Formula	Symmetry	Method	E_form [eV per atom]
La6MnSc2	P-62m	ML-r2SCAN+rVV10	0.1
Na4Al3GaSe2S6	P-1	ML-r2SCAN+rVV10	-1.3
CsAcFe2F12	P-4	ML-r2SCAN+U	-2.9
C6H16SrSb14O10	P-1	ML-r2SCAN+rVV10	-0.6
La2CrScO6	C2/m	ML-r2SCAN+U	-3.6
Sr2Cu4Ga3In	P-4m2	ML-r2SCAN	-0.3
BaGd2O4	Cm	ML-r2SCAN	-3.5
Na4Sr2Y2Hg3Pd3	P3m1	ML-r2SCAN+rVV10	-0.4
SrPrGdCuAgSe5	P31c	ML-r2SCAN	-1.6
LuAg16Ge16Se16S15	P2	ML-HSEsol	-0.3
MnIr3	R-3m	ML-r2SCAN	-0.2
Ac2BiTe	I41/amd	ML-r2SCAN+rVV10	-1.6
Nb2Rh2In	Pmmn	ML-r2SCAN	-0.4
Ni3Ca4Sn4	Immm	ML-r2SCAN	-0.5
Sr2In2SnS7	P21/m	ML-r2SCAN+rVV10	-1.3
Ti10Ta6C15	Amm2	ML-PBEsol	-0.9
SrHf4Al2C3	P-3m1	ML-r2SCAN	-0.7
Cu6SbAs6Rh2	P-62m	ML-r2SCAN	-0.1
C26H24Br2CoF4O8	P-1	ML-r2SCAN+rVV10	-0.4
LaSiTe3	P21/c	ML-r2SCAN+rVV10	-1.0
MgRu2La	Fm-3m	ML-r2SCAN	0.1
LaIn2Pt	Cmcm	ML-r2SCAN+rVV10	-0.9
TiOsTe	F-43m	ML-r2SCAN+rVV10	-0.4
TlLa3O6	R3m	ML-r2SCAN+U	-3.0